| Crystal | Space group | Functional | Compression modulus [GPa] |
|---|---|---|---|
| hexagonal RuSi3 (ruthenium silicide) | P-6m2 | ML-r²SCAN | 161 |